Estimates for ideal, clean interfaces

Q: What does surrogate r2SCAN+rVV10 give for orthorhombic NiGe(101) with a fcc Au(100) overlayer?
A: The work of separation is 2.52 J/m².